Estimates only: a machine-learned model predicted what each named method would give, and no value below is a calculation or measurement. Some random noise has been added.

Based on ML-estimated r2SCAN, the bulk-to-interface transfer energy (dopant energy at the best interface site minus that in the semiconductor) for Zn substituting for Si at an interface site in the Er5Si3/Si(111) stack (remark: an idealized interface) is estimated at -2.15 eV.
The value we adopt for the ML-estimated r2SCAN relaxed work of separation (cost per unit area of detaching the film, with the impurity on the more favourable face) of the Mo(110)/SrO-ended cubic perovskite-type SrTiO3(001) stack with C at a coverage of 0.78 ML between the layers (remark: not checked against measurements) is about 0.40 J/m².
The predicted work of separation (relaxed, with the impurity staying on whichever surface gives the lower energy) for Pt(001) on sinoite-type Si2N2O(110) with 6.9 B atoms per square nanometre where the two meet (remark: not checked against measurements), using ML-estimated r2SCAN, is 1.9 J/m2.
If you need the segregation energy (minimum dopant energy over interface sites minus its energy within the semiconductor) for an extra Pt atom between lattice sites at the interface of Si(111) with an overlayer of TaNi2 (remark: an idealized interface), ML-estimated r2SCAN gives -2.00 eV.
Q: What is the ML-estimated r2SCAN+rVV10 separation energy per unit area (after relaxation, impurity kept on the side that minimizes the energy) for scheelite-type LiYF4(101) coated with Nb(110), with B impurities at 4.4e14 cm⁻² at the boundary (remark: this method failed a lab check: a work of adhesion's change between two substrates)? A: 1.2 J/m².
The ML-estimated r2SCAN functional places the dopant segregation energy (positive if the dopant prefers the semiconductor interior to every interface site) for the In-on-Si substitution where W (bcc) meets Si(111) (remark: an idealized interface) at -0.70 eV.
For a vacancy with two P on neighbouring lattice sites in germanium with a single Ta interstitial attached (remark: all defects neutral), the ML-estimated HSE06 binding energy of the added interstitial is about 3.4 eV.
The incremental interstitial binding energy that ML-estimated HSE06 assigns to the defect in Si (Fd-3m) made by adding N at an interstitial site to the vacancy-dopant cluster GeV (remark: all defects neutral) is 4.30 eV.
Density functional theory with ML-estimated HSE06 puts the pair stabilization energy (energy saved by combining two neutral defects into a neutral complex) for the Ti interstitial directly beside interstitial Hf in Si (Fd-3m) at 1.2 eV.
Method: ML-estimated HSE06; property: pair dissociation energy (energy needed to split the neutral pair into isolated neutral defects); structure: SiGe containing C occupying one Ge site and one Cu atom in place of a host Ge atom as nearest neighbours; value: 0.4 eV.
